Machine-learning estimates, not calculations

β-gallium sesquioxide (space group C2/m), H_i migration, q = -1 by ML-estimated r²SCAN -> migration barrier 0.9 eV